Neural-network predictions for possibly hypothetical materials (not first-principles results)

ML-r²SCAN+rVV10 predicts that the (001) surface of Rb3Sn2Ge6Sb4 (space group I4/mmm) has a surface energy σ of 0.31 J m-2.
ML-r²SCAN+rVV10 gives the (201) tetragonal Sc2Ti4NO2 surface (space group P4/mmm) a surface energy σ of 1.97 J m-2.
ML-r²SCAN+rVV10 gives the (01-11) trigonal Ga2Sb4S9 surface (space group P-3c1) a surface energy σ of 0.23 J m-2.
ML-r2SCAN predicts that the (110) facet of orthorhombic K2TiO3 (potassium metatitanate) (space group Cmc21) has a surface energy σ of 0.45 J m-2.
ML-r2SCAN predicts that the (110) surface of RhTe5 (space group C2) has a surface energy σ of 0.22 J m-2.
ML-r2SCAN predicts that the (10-1) surface of AgZnF5 (space group C2/c) has a surface energy σ of 0.38 J m-2.
ML-r2SCAN predicts that the (31-1) monoclinic CaCu6Ge2 surface (space group C2/m) has a surface energy σ of 1.09 J m-2.
ML-r2SCAN predicts that the (102) tetragonal Fe2Pd3SnAl6 surface (space group P4/mmm) has a surface energy σ of 1.30 J m-2.
ML-r2SCAN predicts that the (100) tetragonal CaMg2P surface (space group I4/mmm) has a surface energy σ of 0.62 J m-2.
ML-r²SCAN+rVV10 predicts that the (201) tetragonal ordered Cd0.5Mg0.5In2Se2S2 surface (space group P-4) has a surface energy σ of 0.68 J m-2.
ML-r2SCAN predicts that the (112) orthorhombic BaSrBiN2 surface (space group Pmmm) has a surface energy σ of 0.35 J m-2.
ML-r2SCAN predicts that the (211) surface of Rh3Li7 (space group Im-3m) has a surface energy σ of 0.93 J m-2.
ML-r²SCAN+rVV10 predicts that the (112) tetragonal LaBiCdO2F4 surface (space group I4mm) has a surface energy σ of 0.68 J m-2.
ML-r2SCAN gives the (101) facet of orthorhombic RaCO3 (radium carbonate) (space group Pmmn) a surface energy σ of 0.43 J m-2.
ML-r2SCAN predicts that the (100) tetragonal GaTiO3Cl surface (space group P4/m) has a surface energy σ of 0.29 J m-2.
ML-PBEsol predicts that the (100) orthorhombic CaIrAl surface (space group Pbcm) has a surface energy σ of 1.05 J m-2.
ML-r²SCAN+U gives the (11-20) trigonal Y16RuMo15O48 surface (space group P3m1) a surface energy σ of 1.63 J m-2.
ML-r2SCAN predicts that the (001) monoclinic Sc5Ni10Ge surface (space group C2) has a surface energy σ of 1.86 J m-2.
ML-r²SCAN+rVV10 gives the (100) facet of monoclinic BiI (bismuth(I) iodide) (space group C2/m) a surface energy σ of 0.15 J m-2.
ML-r2SCAN predicts that the (110) monoclinic BaHfGeO5 surface (space group C2/c) has a surface energy σ of 1.08 J m-2.
ML-r²SCAN+rVV10 predicts that the (001) facet of monoclinic TiTe3 (titanium tritelluride) (space group P21/m) has a surface energy σ of 0.21 J m-2.
ML-r2SCAN gives the (111) cubic Y4P3 surface (space group I-43d) a surface energy σ of 1.19 J m-2.
ML-r²SCAN+rVV10 predicts that the (110) spinel HgAl2Se4 surface has a surface energy σ of 0.58 J m-2.
ML-r2SCAN gives the (111) surface of Rb3Na9Bi4 (space group Pm-3m) a surface energy σ of 0.29 J m-2.
ML-r2SCAN predicts that the (100) cubic UNi4Zn surface (space group F-43m) has a surface energy σ of 2.06 J m-2.
ML-r2SCAN predicts that the (10-1) triclinic Na2Se4O9 surface (space group P-1) has a surface energy σ of 0.21 J m-2.
ML-r2SCAN predicts that the (10-11) hexagonal LaCuO2 surface (space group P63/mmc) has a surface energy σ of 0.89 J m-2.
ML-r2SCAN gives the (001) triclinic La8PtTa6WO32 surface (space group P1) a surface energy σ of 1.13 J m-2.
ML-r²SCAN+rVV10 gives the (103) surface of AgTmSiSe4 (space group I-4) a surface energy σ of 0.54 J m-2.
ML-r2SCAN gives the (100) surface of Fe3B (space group Pnma) a surface energy σ of 2.80 J m-2.
ML-r²SCAN+U+rVV10 gives the (110) triclinic CrV3O8 surface (space group P-1) a surface energy σ of 0.90 J m-2.
ML-r2SCAN predicts that the (101) tetragonal Ta5Re2Os8Al5 surface (space group I4/m) has a surface energy σ of 3.34 J m-2.